Surrogate-model predictions

compound; space group; system; functional; remark; result
2H-WS2; P63/mmc; aluminum substituting for tungsten next to oxygen in place of one sulfur atom; ML-estimated HSE06; shallow levels aren't counted; ε(-2/-3) measured down from the conduction band edge 0.47 eV
antiferrodistortive SrTiO3; -; one Si atom in place of a host O atom paired with Nb substituting for Ti at nearest-neighbour distance; ML-estimated HSE06; shallow levels aren't counted; energy of the +3/+1 transition below the conduction band bottom 1.12 eV
monoclinic HfO2; -; complex of arsenic replacing an oxygen atom and an extra, interstitial oxygen atom; ML-predicted HSE06; shallow levels aren't counted; distance of the -1/-3 level below the conduction band 2.24 eV
rhombohedral perovskite LaAlO3; -; first-neighbour pair formed by an extra Co atom between lattice sites and one P atom in place of a host O atom; ML-HSE06; shallow levels aren't counted; ε(-1/-2) measured down from the conduction band edge 0.17 eV
wurtzite AlN; -; substitutional S on the N site paired with the Fe-on-Al substitution at nearest-neighbour distance; ML-predicted HSE06; shallow levels aren't counted; E_C − ε(0/-1) 0.03 eV
2H-MoS2; P63/mmc; Co atom at an interstitial site beside a Zn_Mo substitution; ML-predicted HSE06; shallow levels aren't counted; energy of the -1/-2 transition below the conduction band bottom 0.68 eV
4H-SiC; -; Cl occupying one C site directly beside the Pd-on-Si substitution; ML-HSE06; shallow levels aren't counted; distance of the +2/+1 level below the conduction band 2.17 eV
wurtzite BeO; -; nearest-neighbor pair of substitutional Si on the O sublattice and S in place of one O atom; ML-predicted HSE06; shallow levels aren't counted; transition level below conduction band (+6/+4) 9.39 eV
β-Ga2O3; -; nearest-neighbour configuration of a single Mo atom replacing Ga and I substituting for O; surrogate HSE06; shallow levels aren't counted; ε(+6/+5) measured down from the conduction band edge 4.14 eV
α-Al2O3; -; C_Al substitution paired with a Fe atom at an interstitial site; ML-predicted HSE06; shallow levels aren't counted; charge transition level (+1/0) below the conduction band minimum 3.61 eV
silicon; -; Pt atom occupying a Si site paired with an extra, interstitial Ni atom; surrogate HSE06; shallow levels aren't counted; transition level below conduction band (+1/0) 0.89 eV
zircon, ZrSiO4; -; one Hf atom in place of a host Zr atom and one Y atom in place of a host Si atom side by side; ML-HSE06; shallow levels aren't counted; transition level below conduction band (+2/+1) 6.28 eV